Estimates, from a fitted model

For each compound: ML-estimated formation energy [eV/atom]; ML-estimated melting temperature T_m [K]
TiH6C2O9 [P21/c]: -1.51 512
Cd0.79Mg0.21O: -1.69 1752
NbAl1.67Cu0.33: -0.44 1784
Co5As2: -0.16 1226
Sc2CF2: -2.73 1961
TmV6S8: -1.30 1898
RbYO2 [R-3m]: -3.04 2145
Li2HoAl4: -0.34 1245
MnGe3S3O14: -1.68 904
SrBr2O6: -0.82 776
Tb3P2Cl3O6: -3.03 1419
HoBrO: -3.29 1703
Ca8BaCrO6Cl12: -2.75 1100
Ce3TaC10: -0.28 2291
BeBi: 0.14 889
SnI3Br7: -0.42 386
NiN2 (nickel pernitride): 0.24 1238
La4PdS7: -2.11 1786
TiNb3: -0.06 2108
Zn6Si3Mo2N12: -0.61 1717
HfCuS: -1.00 1719
Mn2C: -0.11 1650
TlCl3 (thallium(III) chloride): -0.82 437
MnSiW2: -0.19 2217